At the ML-r2SCAN level, MoZn3 [I4/mmm] shows an absorption of a small sphere in water (400 to 700 nm) of 9.3 μm²/μm³.